Neural-network predictions (not calculations):

Crystal & Space group & Method & Room-temperature resistivity [uOhm cm] \\
\hline
BaSb$_{3}$ & #166 & ML-PBEsol + spin-orbit coupling & 76 \\
Fe2CrSe4 & C2/m & ML-GGA-PBEsol & 146 \\